According to ML-r2SCAN, a neutral Th vacancy in Cs2Cu2ThS4 [P-1] (Th-rich) has a defect formation energy of 7.6 eV.